Estimated by a model fitted to DFT

compound, space group, system, method, result
monoclinic HfO2, P21/c, Cd on Hf's site next to Lu on Hf's site, estimated HSE, binding energy (positive if they attract) (Cd_Hf(+1) + Lu_Hf(0) → Cd_Hf–Lu_Hf(+1)) 0.74 eV
wurtzite AlN, P63mc, vacancy of N next to a vacancy of N, ML-estimated HSE, binding energy (positive if they attract) (v_N(-1) + v_N(0) → v_N–v_N(-1)) 1.25 eV
zinc-blende InP, F-43m, copper replacing indium adjacent to iodine replacing phosphorus (Cu_In–I_P), ML-HSE, binding energy (positive if they attract) (between neutral defects) 3.52 eV
rutile GeO2, -, indium replacing germanium adjacent to manganese replacing germanium (In_Ge–Mn_Ge), estimated HSE, binding energy (positive if they attract) (In_Ge(-1) + Mn_Ge(+1) → In_Ge–Mn_Ge(0)) 0.66 eV
zinc-blende GaAs, -, hafnium replacing gallium adjacent to hydrogen in an interstitial position (Hf_Ga–H_i), ML-estimated HSE, binding energy (positive if they attract) (between neutral defects) 1.74 eV
2H-MoS2, P63/mmc, barium replacing molybdenum adjacent to phosphorus replacing sulfur (Ba_Mo–P_S), surrogate HSE, binding energy (positive if they attract) (between neutral defects) 1.15 eV
zinc-blende ZnTe, -, niobium replacing zinc adjacent to scandium replacing zinc (Nb_Zn–Sc_Zn), estimated HSE, binding energy (positive if they attract) (Nb_Zn(-1) + Sc_Zn(+1) → Nb_Zn–Sc_Zn(0)) 0.47 eV
alpha-Al2O3, R-3c, phosphorus replacing aluminum adjacent to hydrogen in an interstitial position (P_Al–H_i), ML-predicted HSE, binding energy (positive if they attract) (P_Al(-4) + H_i(-1) → P_Al–H_i(-5)) 0.38 eV
c-In2O3, -, carbon replacing oxygen adjacent to cobalt in an interstitial position (C_O–Co_i), ML-HSE, binding energy (positive if they attract) (C_O(+2) + Co_i(+1) + 2 e⁻ → C_O–Co_i(+1)) 0.91 eV
diamond cubic Si, Fd-3m, Pt on Si's site next to interstitial Si, ML-estimated HSE, binding energy (positive if they attract) (between neutral defects) 2.51 eV
CuAu-I ordered In0.5Ga0.5As, P-4m2, "tellurium replacing arsenic adjacent to zirconium replacing gallium (Te_As–Zr_Ga), chemically ordered alloy", ML-estimated HSE, binding energy (positive if they attract) (between neutral defects) -0.32 eV
InGaZnO4, P2/m, "strontium replacing indium adjacent to the zinc vacancy (Sr_In–V_Zn), chemically ordered alloy", ML-estimated HSE, binding energy (positive if they attract) (Sr_In(-1) + v_Zn(+1) → Sr_In–v_Zn(0)) 0.87 eV